# Estimates from a network trained on simulations (not simulated directly)

Q: What does ML-r²SCAN+U give for a (2-1-14)-oriented surface of trigonal ScAlCuF6 in P312, #149 (from the bulk band edges)?
A: The ionization potential is 4.54 eV.

Task: estimate the ML-HSE06 result for rhombohedral W2BaCs2O8 in R-3m, #166.
Answer: ion-clamped dielectric constant 2.82

Task: estimate the ML-r²SCAN result for triclinic Au3Pt7Pd3Ti7 in P1, #1.
Answer: E_form -0.81 eV/atom

Task: estimate the ML-r²SCAN+U result for cubic PdPbS2 in F-43m, #216.
Answer: E_form -0.38 eV/atom

Q: What does ML-HSE06 give for a (110)-oriented surface of tetragonal AlNi2Hf2As in I-42d, #122 (from the bulk band edges)?
A: The ionization potential is 4.43 eV.

Q: What does ML-r²SCAN with HSE06's shift give for amorphous 53.3HfO2–35.6SiO2–6.1Ta2O5–5Al2O3 (mol%) (remark: a learned potential made the glass; this method failed a lab check)?
A: The predicted Tauc gap is 5.34 eV.

Q: What does ML-r²SCAN give for a (010)-oriented surface of monoclinic VAsO5 in Cc, #9?
A: The ionization potential is 8.49 eV.

Q: What does ML-r²SCAN give for a (100)-oriented surface of monoclinic Ta3Bi4O14 in C2/c, #15?
A: The vacuum work function is 5.58 eV.

Q: What does ML-r²SCAN+rVV10 with HSE06 band edges give for an Al(111) contact on AgGaTe2(110) (remark: this method failed a lab check)?
A: The electron Schottky barrier is 0.42 eV.

Q: What does ML-r²SCAN+rVV10 give for a (010)-oriented surface of monoclinic MgLiKSiS4 in Pc, #7?
A: The ionization potential is 5.58 eV.

Task: estimate the ML-r²SCAN result for the (10-12) surface of Nb2IrGa3 in P63/mmc.
Answer: vacuum work function 4.22 eV

Q: What does ML-HSE06 give for cubic W4MgSe8 in F-43m, #216?
A: The predicted VBM–CBM gap is 1.31 eV.

Q: What does ML-r²SCAN+rVV10 give for Fd-3m MgCu2(111) on P-6m2 WC(11-20) (remark: this method failed a lab check)?
A: The work of separation (WoS) is 3.54 J m⁻².

Task: estimate the ML-r²SCAN result for a (21-1)-oriented surface of triclinic GaAg3SiO5 in P-1, #2.
Answer: ionization potential 5.84 eV

Q: What does ML-r²SCAN give for the (001) surface of Sr8CuAg2 in Cm?
A: The vacuum work function is 2.61 eV.

Q: What does ML-r²SCAN give for trigonal ScLi2Cs3Br2F6 in P-3m1, #164?
A: The predicted VBM–CBM gap is 4.77 eV.

Task: estimate the ML-r²SCAN result for tetragonal In3ScLa12 in P4/mmm, #123.
Answer: E_form -0.25 eV/atom

Q: What does ML-r²SCAN give for monoclinic HgCuPu2P4O16 in C2/m, #12?
A: The E_form is -2.43 eV/atom.

Q: What does ML-r²SCAN give for Ti79Si18Cr3 glass (remark: a learned potential made the glass; the modulus is about 15% above a fully relaxed glass's)?
A: The elastic modulus is 120 GPa.

Q: What does ML-r²SCAN give for a (001)-oriented surface of monoclinic zirconium(IV) molybdate (ZrMo2O8) in C2/m, #12?
A: The surface energy σ is 0.21 J m⁻².

Q: What does ML-r²SCAN+rVV10 give for amorphous 31.6In2O3–53.9SiO2–14.5ZnO (mol%) (remark: a learned potential made the glass)?
A: The ΔE_f is -2.29 eV/atom.

Task: estimate the ML-r²SCAN+rVV10 with HSE06 band edges result for Fm-3m Ag(111) on C2/c PrNbO4(22-1) (remark: this method failed a lab check; 4f levels left out).
Answer: electron Schottky barrier 1.49 eV

Q: What does ML-r²SCAN+rVV10 with HSE06 band edges give for a NbB2(0001) contact on RbTmO2(0001) (remark: this method failed a lab check; 4f levels left out)?
A: The electron Schottky barrier is 4.41 eV.

Q: What does ML-r²SCAN give for the (311) surface of InZr7N8 in Fm-3m?
A: The surface energy σ is 1.73 J m⁻².

Task: estimate the ML-HSE06 with spin-orbit coupling result for InAsS in Pnma.
Answer: predicted VBM–CBM gap 1.40 eV

Q: What does ML-HSE06 give for monoclinic ordered In0.2Ga0.8AgTe0.8Se0.3S0.9 in C2, #5?
A: The ion-clamped dielectric constant is 7.24.

Q: What does ML-r²SCAN with hybrid band edges give for amorphous Pr0.8Al0.2O1.5 on 4H-SiC (remark: a learned potential made the glass; this method failed a lab check; 4f levels left out)?
A: The CBO (Pr0.8Al0.2O1.5 − 4H-SiC) is 0.31 eV.

Task: estimate the ML-DD-r²SCANH result for Mg3BN3 in P63/mmc.
Answer: predicted VBM–CBM gap 3.52 eV

Task: estimate the ML-r²SCAN result for rhombohedral strontium orthoborate (Sr3(BO3)2) in R-3c, #167.
Answer: electronic contribution to the dielectric constant from r2SCAN 2.91

Q: What does ML-r²SCAN give for a FePt gate electrode on a-HfO2 (remark: a learned potential made the glass; this method failed a lab check)?
A: The EWF is 4.74 eV.

Task: estimate the ML-r²SCAN result for AlGaAs2(110) covered by NiAl.
Answer: specific interfacial energy 1.34 J m⁻²

Q: What does ML-r²SCAN give for K2CeF6 in Fm-3m?
A: The bulk modulus is 28.5 GPa.